Estimated by a model fitted to DFT

[estimated HSE06] cubic InP (space group F-43m), Nb on In's site next to S on P's site (remark: shallow levels aren't counted): E(+3/+2) − E_VBM = 0.13 eV
[ML-predicted HSE06] sinoite (Si2N2O), O interstitial beside Ga on the Si site: binding energy (positive if they attract) (Ga_Si(0) + O_i(+1) → Ga_Si–O_i(+1)) = 0.85 eV
[estimated HSE06] 2H-MoS2 (space group P63/mmc), vacancy left by a missing Mo atom directly beside substitutional Zr on the Mo site: defect-pair binding energy for Zr_Mo(-2) + v_Mo(0) → Zr_Mo–v_Mo(-2) = 0.75 eV
[surrogate HSE06] rutile GeO2 (space group P42/mnm), B on the Ge site beside an Al atom occupying a Ge site: binding energy associated with Al_Ge(-1) + B_Ge(0) → Al_Ge–B_Ge(-1) = 0.29 eV
[surrogate HSE06] α-quartz SiO2, P on Si's site next to Sc on Si's site: binding energy of the 0 complex = 1.51 eV
[ML-estimated r2SCAN] HfO2 (space group P21/c), As_Hf-V_Hf pair in charge state -3, monoclinic: rate-limiting migration barrier = 3.8 eV
[estimated HSE06] θ-Al2O3, Zn at a site normally held by Al adjacent to a single Ag atom replacing Al (remark: shallow levels aren't counted): 0/-1 thermodynamic level (from VBM) = 1.06 eV
[ML-r2SCAN] zinc-blende ZnSe, interstitial Ru atoms carrying total charge 0: energy barrier for diffusion (excluding formation) = 0.88 eV
[estimated HSE06] wurtzite GaN, complex of Mo at a Ga site and an extra, interstitial O atom (remark: shallow levels aren't counted): ε(+3/+2) referenced to the valence band edge = 0.79 eV
[surrogate HSE06] hexagonal BN, titanium atom occupying a boron site paired with a vacant boron site: binding energy (positive if they attract) (Ti_B(+1) + v_B(0) → Ti_B–v_B(+1)) = 2.42 eV
[surrogate HSE06] 4H-SiC, interstitial Cl next to interstitial Fe (remark: shallow levels aren't counted): (+3/+2) level measured from the valence band maximum = 0.02 eV
[ML-predicted HSE06] β-Si3N4, first-neighbour pair formed by one Fe atom in an interstitial position and a vacant N site: binding energy of the complex formed via v_N(-1) + Fe_i(0) → v_N–Fe_i(-1) = 2.57 eV
[estimated HSE06] zinc-blende CdTe (space group F-43m), nearest-neighbour pair of one Fe atom in an interstitial position and the Ga-on-Cd substitution: charge-conserving binding energy for Ga_Cd(+1) + Fe_i(0) → Ga_Cd–Fe_i(+1) = 0.11 eV
[ML-HSE06] bulk 2H-WSe2, Si(i)^+2: long-range migration barrier = 1.33 eV
[surrogate HSE06] ZnO (space group P63mc), Ni migration by the vacancy mechanism, wurtzite, on Zn's site, paired with a vacancy of Zn, charge -1: rate-limiting migration barrier = 1.16 eV
[estimated HSE06] cubic Y2O3 (space group Ia-3), Ca on Y's site next to interstitial Li (remark: shallow levels aren't counted): thermodynamic charge transition level (+1/0) from the valence band = 0.36 eV
[ML-estimated r2SCAN] BAs (space group F-43m), vacancy-mediated Y_B (V_B partner) with charge -3, zinc-blende: long-range migration barrier = 3.93 eV
[surrogate HSE06] HfZrO4 (space group Pc), Be on Zr's site next to N on O's site, an ordered alloy: binding energy when E_F lies at the host's own trapped hole's level = 3.51 eV
[estimated HSE06] β-Ga2O3, complex of C at an O site and Sc in place of one Ga atom: binding energy at E_F = the conduction band's bottom = -0.59 eV
[ML-predicted r2SCAN] LaAlO3 (space group R-3c), Sb interstitial, q = +3, rhombohedral: long-range migration barrier = 1.71 eV
[ML-HSE06] InGaZnO4 (space group P2/m), one Hf atom in place of a host Zn atom and Sc on the In sublattice on neighbouring sites, an ordered alloy: binding energy (positive if they attract) (Fermi level at the valence band's top) = 0.12 eV
[ML-estimated HSE06] Y3Al5O12 (space group Ia-3d), Ru migration by the interstitial mechanism, garnet, charge +1: activation energy for migration = 1.02 eV
[ML-HSE06] GaSb-I, Ge_Ga substitution next to a tellurium atom occupying an antimony site: binding energy with the Fermi level at the conduction band's bottom = 0.09 eV
[ML-predicted HSE06] wurtzite AlN, single S atom replacing N directly beside the Br-on-N substitution: complex binding energy, Br_N(0) + S_N(+1) → Br_N–S_N(+1) = 0.12 eV